VMn4Co10Ge5 [R-3m], (10-11) surface by ML-r²SCAN => electron work function 4.18 eV
Na2NiHf(PO4)2(SO4) [Cc] by ML-PBE0 (remark: without LO-TO splitting) => ω_max(Γ) 1316 cm^-1
amorphous SiO2/HfO2 with an oxide layer of 50% C and 50% Th by ML-r²SCAN (remark: a learned potential made the glass; this method failed a lab check; the HfO2 is largely crystalline) => threshold voltage shift -0.493 V
Ba5Ga2Se8 [Cmce] by ML-r2SCAN+rVV10 => formation energy -1.88 eV/atom
(010) YIn2Os9Ru3Pt3 surface [Cm] by ML-r²SCAN => electron work function 4.15 eV
Sr3Ga2Si3 [I4cm] by ML-r²SCAN => estimated E_gap 0.00 eV
VN (100)/single-layer GaTe by ML-r2SCAN+rVV10 => work per unit area to rigidly separate the interface 0.40 J/m²
Sr3Ir/amorphous ZrO2, with 7 O/nm² at the interface by ML-r²SCAN (remark: a learned potential made the glass; this method failed a lab check) => metal gate effective work function 3.55 eV
(100) Be4HfN4 surface [P2/c] by ML-r²SCAN => γ_surf 1.22 J/m²
(210) Mn3Zn2 surface [P4_12_12] by an ML model of the study of adsorption in HSE06 (starting from r2SCAN+rVV10's structures) => Ead of O using HSE06 -1.10 eV
Li8Zr7N12 [C2/m], neutral nitrogen vacancy defect (v_N), N-rich growth conditions by ML-r²SCAN => defect formation energy 3.56 eV
Mn2V3Ir [R-3m] by ML-r²SCAN => shear modulus μ 95 GPa